Estimates, from a fitted model

Columns: ML-estimated forbidden gap [eV]; ML-estimated modulus of elasticity [GPa]; ML-estimated bulk modulus [GPa]
In0.424B0.106Ga0.37Al0.1As, 0.99, 90, 74
CoDyRbTe3, 0.75, 33, 22
lithium aluminum disulfide (LiAlS2), 4.84, 60, 50
NdCsS4Si, 3.67, 36, 25
tetragonal TiLi2Cs2S4 (P42/mcm, No. 132), 3.08, 30, 21
Cd3PSe4Br, 2.34, 37, 32
BiSBr0.35Cl0.65, 1.85, 36, 30
Ta7Mg3O19, 4.13, 260, 210
W4Co3Mg6O21, 2.63, 190, 150
Au0.7Pd0.3In5Te8, 0.62, 37, 29
HgCuMn4Te2Se4, 1.00, 48, 49
SrPdWSe5.76S0.24, 1.17, 36, 32
Al2GePbSe6, 2.03, 43, 32
Cd0.2Ga0.8Sb0.92Te0.08, 0.63, 70, 55
triclinic RuP2.97As0.03O9 (P-1, No. 2), 2.52, 69, 27
Sc3K3Ge7TeS19, 2.21, 39, 27
Pb0.95Be0.05S, 0.71, 66, 49
Bi0.35Rh0.65IO, 1.02, 54, 43
Ba1.84Ca0.16MnAg1.86Se2O2, 1.27, 80, 61
As0.6P0.4, 0.21, 57, 31
KDySe2, 3.09, 62, 40
Ag2LuRbI6, 2.83, 17, 13
Mn0.06Cd0.94SF0.06, 2.48, 50, 60
Sn3.68Ba0.32Se3S, 0.92, 45, 33
cubic Cu1.01Bi0.99O (Pn-3m, No. 224), 0.90, 40, 50
Na2Zn0.5Pt1.5S3, 1.71, 52, 52
Y2Sr0.9Ba0.1MnO6, 2.10, 190, 150
Ag2BaGeTe4, 0.93, 33, 30
RuS1.7664O0.1536, 1.34, 300, 190
Bi1.56Sb0.44YO4Cl, 2.20, 90, 76
Zn6O5Cl2, 3.65, 76, 77
Cu2ZnSn0.25Si0.75S4, 2.44, 90, 90